Surrogate-model predictions

{"compound": "V₃B₂(201) with an Y₂C₃(110) overlayer", "method": "ML-estimated r²SCAN+rVV10", "work of interfacial separation [J/m²]": 3.02}
{"compound": "rhombohedral InSe(0001) with a ZnSe(111)A overlayer", "method": "ML-estimated r²SCAN+rVV10", "work of interfacial separation [J/m²]": 0.34}
{"compound": "NaF(100) with a c-BN(100) overlayer", "method": "ML-estimated r²SCAN+rVV10", "work of interfacial separation [J/m²]": 0.7}
{"compound": "B₆O(011̄2) with an Y₃TaO₇(010) overlayer", "method": "ML-estimated r²SCAN+rVV10", "work of interfacial separation [J/m²]": 1.42}
{"compound": "Cu(111) on TaB(111) (CrB structure)", "method": "ML-estimated r²SCAN+rVV10", "remark": "this method has passed no lab check, and failed one on pairs that react", "work of separation (WoS) [J/m²]": 3.65}
{"compound": "Pm-3m TmTl(110) on Im-3m Na(100)", "method": "ML-estimated r²SCAN+rVV10", "work of interfacial separation [J/m²]": 0.85}
{"compound": "CaCl₂(010) with a CdTe(100) overlayer", "method": "ML-estimated r²SCAN+rVV10", "work of interfacial separation [J/m²]": 0.23}
{"compound": "BaSb₂O₆(101̄2) with a TaN(101̄1) (P6̄2m) overlayer", "method": "ML-estimated r²SCAN+rVV10", "remark": "this method failed a lab check: work of separation", "work of interfacial separation [J/m²]": 2.84}
{"compound": "Pm-3m TiRu(100) on P-3m1 Ti2O(01-11)", "method": "ML-estimated r²SCAN+rVV10", "work of interfacial separation [J/m²]": 4.32}
{"compound": "CsHgF₃(100) with a Ti₂N(110) overlayer", "method": "ML-estimated r²SCAN+rVV10", "remark": "this method failed a lab check: work of separation", "work of interfacial separation [J/m²]": 4.83}
{"compound": "ZrH₂(112) with a Sb(0001) overlayer", "method": "ML-estimated r²SCAN+rVV10", "work of interfacial separation [J/m²]": 1.18}
{"compound": "TaTe₄(100) with a SrAg₅(0001) overlayer", "method": "ML-estimated r²SCAN+rVV10", "work of interfacial separation [J/m²]": 1.16}
{"compound": "Ama2 Sr2SnS4(010) on Fm-3m Na2Te(110)", "method": "ML-estimated r²SCAN+rVV10", "work of interfacial separation [J/m²]": 0.61}
{"compound": "MoN(112̄0) with a Sc₂C(0001) overlayer", "method": "ML-estimated r²SCAN+rVV10", "work of interfacial separation [J/m²]": 3.68}
{"compound": "Fd-3m YPt2(111) on C2/m Pt3Si(11-1)", "method": "ML-estimated r²SCAN+rVV10", "work of interfacial separation [J/m²]": 4.24}
{"compound": "Zr₅Al₃C(101̄1) with a ZrTe(112̄0) overlayer", "method": "ML-estimated r²SCAN+rVV10", "work of interfacial separation [J/m²]": 2.28}
{"compound": "P-3m1 Zr5Te6(11-20) on Pm-3m TmAu(110)", "method": "ML-estimated r²SCAN+rVV10", "work of interfacial separation [J/m²]": 1.72}
{"compound": "interface between Zn(0001) and N-ended Ti₃AlN(111)", "method": "ML-estimated r²SCAN+rVV10", "remark": "this method has passed no lab check, and failed one on pairs that react", "work of separation (WoS) [J/m²]": 1.69}
{"compound": "P4/mmm CoPt(001) on Pm-3m PdCu3(110)", "method": "ML-estimated r²SCAN+rVV10", "work of interfacial separation [J/m²]": 3.77}
{"compound": "ZnTe(111)B with a Bi₂Te₂S(0001) overlayer", "method": "ML-estimated r²SCAN+rVV10", "work of interfacial separation [J/m²]": 0.28}
{"compound": "Pd(100) with a Tl(0001) overlayer", "method": "ML-estimated r²SCAN+rVV10", "work of interfacial separation [J/m²]": 2.76}
{"compound": "Pm-3m YPd3(110) on F-43m BP(110)", "method": "ML-estimated r²SCAN+rVV10", "remark": "this method failed a lab check: work of separation", "work of interfacial separation [J/m²]": 2.71}
{"compound": "CsICl₂(112̄0) with a PaAs₂(001) overlayer", "method": "ML-estimated r²SCAN+rVV10", "remark": "this method failed a lab check: work of separation", "work of interfacial separation [J/m²]": 0.82}
{"compound": "interface between Cu₃Au(111) and ZrSi₂(001)", "method": "ML-estimated r²SCAN+rVV10", "remark": "this method has passed no lab check, and failed one on pairs that react", "work of separation (WoS) [J/m²]": 2.66}